# ML estimates (not first-principles results)

ML-r2SCAN with hybrid band edges predicts that the InGaAs$_{2}$/CaMgO$_{2}$ interface (remark: a learned potential made the glass; this method failed a lab check) has a conduction band offset (CaMgO$_{2}$ relative to InGaAs$_{2}$) of 2.28 eV.

ML-r2SCAN with hybrid band edges gives the InGaAs$_{2}$/Dy$_{0.7}$Ga$_{0.3}$O$_{1.5}$ interface (remark: a learned potential made the glass; this method failed a lab check; 4f levels left out) a conduction band offset (Dy$_{0.7}$Ga$_{0.3}$O$_{1.5}$ relative to InGaAs$_{2}$) of 2.21 eV.

ML-r2SCAN with hybrid band edges gives the InP/Zn$_{0.6}$Hf$_{0.4}$O$_{1.4}$ interface (remark: a learned potential made the glass; this method failed a lab check) a conduction band offset (Zn$_{0.6}$Hf$_{0.4}$O$_{1.4}$ relative to InP) of 1.41 eV.

ML-r2SCAN with hybrid band edges gives amorphous Sn0.6Lu0.4O1.8 on monolayer MoTe2 (remark: a learned potential made the glass; this method failed a lab check) a conduction band offset (Sn$_{0.6}$Lu$_{0.4}$O$_{1.8}$ relative to MoTe$_{2}$) of -0.36 eV.

ML-r2SCAN with hybrid band edges gives the InAs/Ga$_{0.8}$Si$_{0.2}$O$_{0.97}$N$_{0.42}$ interface (remark: a learned potential made the glass; this method failed a lab check) a conduction band offset (Ga$_{0.8}$Si$_{0.2}$O$_{0.97}$N$_{0.42}$ relative to InAs) of 1.75 eV.

ML-r2SCAN with hybrid band edges predicts that the ML MoTe$_{2}$/Ta$_{0.7}$Ho$_{0.3}$O$_{2.2}$ interface (remark: a learned potential made the glass; this method failed a lab check; 4f levels left out) has a conduction band offset (Ta$_{0.7}$Ho$_{0.3}$O$_{2.2}$ relative to MoTe$_{2}$) of 1.05 eV.

ML-r2SCAN with hybrid band edges predicts that the Si/Y$_{0.9}$Hf$_{0.1}$O$_{1.55}$ interface (remark: a learned potential made the glass; this method failed a lab check) has a conduction band offset (Y$_{0.9}$Hf$_{0.1}$O$_{1.55}$ relative to Si) of 1.63 eV.

ML-r2SCAN with hybrid band edges gives the ML WSe$_{2}$/B$_{0.7}$Tm$_{0.3}$O$_{1.5}$ interface (remark: a learned potential made the glass; this method failed a lab check; 4f levels left out) a conduction band offset (B$_{0.7}$Tm$_{0.3}$O$_{1.5}$ relative to WSe$_{2}$) of 2.35 eV.

ML-r2SCAN with hybrid band edges predicts that amorphous TbBO3 on monolayer WSe2 (remark: a learned potential made the glass; this method failed a lab check; 4f levels left out) has a conduction band offset (TbBO$_{3}$ relative to WSe$_{2}$) of 2.49 eV.

ML-r2SCAN with hybrid band edges gives the 4H-SiC/B$_{0.9}$La$_{0.1}$O$_{1.5}$ interface (remark: a learned potential made the glass; this method failed a lab check) a conduction band offset (B$_{0.9}$La$_{0.1}$O$_{1.5}$ relative to 4H-SiC) of 3.14 eV.

ML-r2SCAN with hybrid band edges predicts that amorphous Hf0.6Ga0.4O1.1N0.47 on GaN (remark: a learned potential made the glass; this method failed a lab check) has a conduction band offset (Hf$_{0.6}$Ga$_{0.4}$O$_{1.1}$N$_{0.47}$ relative to GaN) of 1.08 eV.

ML-r2SCAN with hybrid band edges predicts that the Si/B$_{0.6}$Hf$_{0.4}$O$_{1.7}$ interface (remark: a learned potential made the glass; this method failed a lab check) has a conduction band offset (B$_{0.6}$Hf$_{0.4}$O$_{1.7}$ relative to Si) of 2.13 eV.

ML-r2SCAN with hybrid band edges predicts that amorphous B0.5Ge0.5O1.27N0.32 on GaN (remark: a learned potential made the glass; this method failed a lab check) has a conduction band offset (B$_{0.5}$Ge$_{0.5}$O$_{1.27}$N$_{0.32}$ relative to GaN) of 2.31 eV.

ML-r2SCAN with hybrid band edges gives the 4H-SiC/Be$_{0.5}$Si$_{0.5}$O$_{1.09}$N$_{0.27}$ interface (remark: a learned potential made the glass; this method failed a lab check) a conduction band offset (Be$_{0.5}$Si$_{0.5}$O$_{1.09}$N$_{0.27}$ relative to 4H-SiC) of 2.32 eV.

ML-r2SCAN with hybrid band edges predicts that the GaN/Ta$_{0.6}$Be$_{0.4}$O$_{1.9}$ interface (remark: a learned potential made the glass; this method failed a lab check) has a conduction band offset (Ta$_{0.6}$Be$_{0.4}$O$_{1.9}$ relative to GaN) of 1.53 eV.

ML-r2SCAN with hybrid band edges gives amorphous Hf0.8Y0.2O1.9 on GaN (remark: a learned potential made the glass; this method failed a lab check) a conduction band offset (Hf$_{0.8}$Y$_{0.2}$O$_{1.9}$ relative to GaN) of 1.81 eV.

ML-r2SCAN with hybrid band edges predicts that the GaN/Hf$_{0.9}$Sr$_{0.1}$O$_{1.9}$ interface (remark: a learned potential made the glass; this method failed a lab check) has a conduction band offset (Hf$_{0.9}$Sr$_{0.1}$O$_{1.9}$ relative to GaN) of 1.97 eV.

ML-r2SCAN with hybrid band edges predicts that amorphous La0.8Al0.2O1.5 on GaAs (remark: a learned potential made the glass; this method failed a lab check) has a conduction band offset (La$_{0.8}$Al$_{0.2}$O$_{1.5}$ relative to GaAs) of 2.13 eV.

ML-r2SCAN with hybrid band edges predicts that amorphous La0.7Nb0.3O1.8 on monolayer WS2 (remark: a learned potential made the glass; this method failed a lab check) has a conduction band offset (La$_{0.7}$Nb$_{0.3}$O$_{1.8}$ relative to WS$_{2}$) of 2.74 eV.

ML-r2SCAN with hybrid band edges gives the ML WSe$_{2}$/Al$_{0.8}$Ti$_{0.2}$O$_{1.6}$ interface (remark: a learned potential made the glass; this method failed a lab check) a conduction band offset (Al$_{0.8}$Ti$_{0.2}$O$_{1.6}$ relative to WSe$_{2}$) of 0.80 eV.

ML-r2SCAN with hybrid band edges gives the GaN/Si$_{0.8}$Mg$_{0.2}$O$_{1.8}$ interface (remark: a learned potential made the glass; this method failed a lab check) a conduction band offset (Si$_{0.8}$Mg$_{0.2}$O$_{1.8}$ relative to GaN) of 3.75 eV.

ML-r2SCAN with hybrid band edges gives the Ga$_{2}$AsP/Hf$_{0.9}$Al$_{0.1}$O$_{1.95}$ interface (remark: a learned potential made the glass; this method failed a lab check) a conduction band offset (Hf$_{0.9}$Al$_{0.1}$O$_{1.95}$ relative to Ga$_{2}$AsP) of 1.74 eV.

ML-r2SCAN with hybrid band edges gives amorphous Si0.6Zr0.4O1.71N0.19 on GaN (remark: a learned potential made the glass; this method failed a lab check) a conduction band offset (Si$_{0.6}$Zr$_{0.4}$O$_{1.71}$N$_{0.19}$ relative to GaN) of 2.56 eV.

ML-r2SCAN with hybrid band edges predicts that the GaP/Zr$_{0.9}$B$_{0.1}$O$_{1.95}$ interface (remark: a learned potential made the glass; this method failed a lab check) has a conduction band offset (Zr$_{0.9}$B$_{0.1}$O$_{1.95}$ relative to GaP) of 1.03 eV.

ML-r2SCAN with hybrid band edges predicts that the ML MoSe$_{2}$/ScN$_{0.78}$O$_{0.33}$ interface (remark: a learned potential made the glass; this method failed a lab check) has a conduction band offset (Sc$_{1}$O$_{0.33}$N$_{0.78}$ relative to MoSe$_{2}$) of 1.38 eV.

ML-r2SCAN with hybrid band edges predicts that the 3C-SiC/Hf$_{0.6}$Sc$_{0.4}$O$_{1.54}$N$_{0.17}$ interface (remark: a learned potential made the glass; this method failed a lab check) has a conduction band offset (Hf$_{0.6}$Sc$_{0.4}$O$_{1.54}$N$_{0.17}$ relative to 3C-SiC) of 2.19 eV.

ML-r2SCAN with hybrid band edges gives the 3C-SiC/Al$_{0.9}$Ta$_{0.1}$O$_{1.6}$ interface (remark: a learned potential made the glass; this method failed a lab check) a conduction band offset (Al$_{0.9}$Ta$_{0.1}$O$_{1.6}$ relative to 3C-SiC) of 2.42 eV.

ML-r2SCAN with hybrid band edges predicts that the Ga$_{2}$AsP/SiN$_{1.04}$O$_{0.44}$ interface (remark: a learned potential made the glass; this method failed a lab check) has a conduction band offset (Si$_{1}$O$_{0.44}$N$_{1.04}$ relative to Ga$_{2}$AsP) of 2.37 eV.

ML-r2SCAN with hybrid band edges predicts that the SiGe/Zn$_{0.6}$Zr$_{0.4}$O$_{0.85}$N$_{0.37}$ interface (remark: a learned potential made the glass; this method failed a lab check) has a conduction band offset (Zn$_{0.6}$Zr$_{0.4}$O$_{0.85}$N$_{0.37}$ relative to SiGe) of 0.73 eV.

ML-r2SCAN with hybrid band edges predicts that the ML MoS$_{2}$/Ti$_{0.8}$Be$_{0.2}$O$_{1.8}$ interface (remark: a learned potential made the glass; this method failed a lab check) has a conduction band offset (Ti$_{0.8}$Be$_{0.2}$O$_{1.8}$ relative to MoS$_{2}$) of 0.60 eV.

ML-r2SCAN with hybrid band edges, after melting in r2SCAN gives the Ge/In$_{0.6}$Tb$_{0.4}$O$_{1.5}$ interface (remark: this method failed a lab check; 4f levels left out) a conduction band offset (In$_{0.6}$Tb$_{0.4}$O$_{1.5}$ relative to Ge) of 0.29 eV.

ML-r2SCAN with hybrid band edges gives amorphous Dy0.8Hf0.2O1.6 on 4H-SiC (remark: a learned potential made the glass; this method failed a lab check; 4f levels left out) a conduction band offset (Dy$_{0.8}$Hf$_{0.2}$O$_{1.6}$ relative to 4H-SiC) of 0.03 eV.